Properties predicted by machine learning:

[ML-r²SCAN+rVV10] KCsGeSe3 (C2/m, No. 12): Young's modulus = 18.7 GPa
[ML-r2SCAN meta-GGA] CuPd2Si2 (P4/mbm, No. 127): Young's modulus = 115 GPa
[ML-r2SCAN meta-GGA] Mo2HfC3 (Cmcm, No. 63): Young's modulus = 473 GPa
[ML-r²SCAN+rVV10] K2Sn(SH)6 (R-3): Young's modulus = 21.7 GPa
[ML-r2SCAN meta-GGA] Ta5Si4N (R3m, No. 160): Young's modulus = 296 GPa
[ML-r2SCAN meta-GGA] Ta4Au2CAs (P-3m1): Young's modulus = 191 GPa
[ML-r2SCAN meta-GGA] Ca7Li14SrK2O32 (P21, No. 4): Young's modulus = 112 GPa
[ML-r2SCAN meta-GGA] Ti5NbFeSb (Pmm2): Young's modulus = 133 GPa
[ML-r2SCAN meta-GGA] SnGe3Al (Cmcm, No. 63): Young's modulus = 89 GPa
[ML-r²SCAN+rVV10] AgGa4ZnAl2 (C2, No. 5): Young's modulus = 62 GPa
[ML-r2SCAN meta-GGA] Pt3Pd2La2 (C2/m, No. 12): Young's modulus = 100 GPa
[ML-r2SCAN meta-GGA] Ir2MoNb (I4/mmm, No. 139): Young's modulus = 369 GPa